Estimates, from a fitted model

For each compound: ML-estimated Debye temperature [K]; ML-estimated linear thermal expansion coefficient [ppm/°C]; ML-estimated highest phonon frequency [cm^-1]
ScSi3Pt (I4mm) is 402 9.8 420
Mo2Mn3SeO11 is 345 11.8 940
TaSe0.8O1.2 is 234 8.2 602
LaOHoS2 is 290 11.3 475
NiSmSb is 301 12.7 181
Ca3Cd2GdO8 is 386 10.3 655
Ir0.95Pd0.05S2 is 308 7.5 450
Al2Si is 453 14.5 345
KTeRh is 185 23.7 244
DyCo2Pd5 is 296 13.9 239
LaP3Ir is 364 9.2 451
YbTlSb4 is 158 14.6 170
Cd3TbGe3As7 is 237 7.5 282
CuInMg2Se4 is 240 7.2 293
GaAuZr is 321 10.6 220
Ce6CoCu3N6 is 335 11.1 565